PtTe2 on β-Ga2O3(001) by ML-r²SCAN => interface energy per unit area 1.41 J/m^2
MgGa<sub>2</sub>/Ge(110) stack by ML-r²SCAN => interface energy per unit area 0.57 J/m^2
V3Si on ZnO(10-10) by ML-r²SCAN => interface energy per unit area 0.60 J/m^2
Nb<sub>3</sub>Os/SiGe(110) stack by ML-r²SCAN => interface energy per unit area 0.54 J/m^2
Yb<sub>3</sub>Ge<sub>5</sub>/O-terminated diamond(001) stack by ML-r²SCAN => interface energy per unit area -3.71 J/m^2
CaSi/InP(001) stack by ML-r²SCAN => interface energy per unit area -0.45 J/m^2
Hf/3C-SiC(110) stack by ML-r²SCAN => interface energy per unit area 0.55 J/m^2
Ti<sub>3</sub>Rh<sub>5</sub>/ZnSe(110) stack by ML-r²SCAN => interface energy per unit area 0.98 J/m^2
ScRh/6H-SiC(0001) stack by ML-r²SCAN => interface energy per unit area 1.66 J/m^2
ErAs/ZnO(000-1) stack by ML-r²SCAN => interface energy per unit area -2.08 J/m^2
MoNi<sub>4</sub>/Si(110) stack, with Mg segregated at the interface by ML-r²SCAN => interface energy per unit area -0.59 J/m^2
TiNi<sub>2</sub>Ga/O-terminated diamond(001) stack by ML-r²SCAN => interface energy per unit area -3.64 J/m^2
V3Ge on AlN(0001) by ML-r²SCAN => interface energy per unit area 2.39 J/m^2
Nb3Ge on AlGaN2(0001) by ML-r²SCAN => interface energy per unit area 0.70 J/m^2
VPt on ZnO(10-10) by ML-r²SCAN => interface energy per unit area 0.61 J/m^2
YIn/CdS(10-10) stack by ML-r²SCAN => interface energy per unit area -1.89 J/m^2
NbPt<sub>2</sub>/InAlP<sub>2</sub>(110) stack by ML-r²SCAN => interface energy per unit area 0.75 J/m^2
LaRu2 on InAlAs2(001) by ML-r²SCAN => interface energy per unit area -1.32 J/m^2
Ta<sub>5</sub>Si<sub>3</sub>/diamond(111) stack by ML-r²SCAN => interface energy per unit area 3.67 J/m^2
Pd<sub>2</sub>Ga/AlGaN<sub>2</sub>(0001) stack by ML-r²SCAN => interface energy per unit area 1.72 J/m^2
ScGa<sub>2</sub>/Ga<sub>2</sub>AsSb(110) stack by ML-r²SCAN => interface energy per unit area 0.57 J/m^2
HfNi<sub>2</sub>Si<sub>2</sub>/c-BN(110) stack by ML-r²SCAN => interface energy per unit area 3.39 J/m^2
TiNi/InP(001) stack by ML-r²SCAN => interface energy per unit area -0.43 J/m^2
TaB<sub>2</sub>/CdS(0001) stack by ML-r²SCAN => interface energy per unit area 0.34 J/m^2
NiP/GaN(10-10) stack by ML-r²SCAN => interface energy per unit area 1.55 J/m^2
NbB<sub>2</sub>/SiGe(110) stack by ML-r²SCAN => interface energy per unit area 1.24 J/m^2
Re/Si(001) stack, with Ga segregated at the interface by ML-r²SCAN => interface energy per unit area 1.07 J/m^2
NbSn<sub>2</sub>/Ge(001) stack by ML-r²SCAN => interface energy per unit area 0.90 J/m^2
Cr<sub>3</sub>Si/F-terminated diamond(001) stack by ML-r²SCAN => interface energy per unit area -1.25 J/m^2
Ti<sub>2</sub>Pd/CdSe(10-10) stack by ML-r²SCAN => interface energy per unit area -0.01 J/m^2
NiSb/Si(111) stack by ML-r²SCAN => interface energy per unit area 0.40 J/m^2
Y<sub>3</sub>Au<sub>2</sub>/GaN(0001) stack by ML-r²SCAN => interface energy per unit area 0.11 J/m^2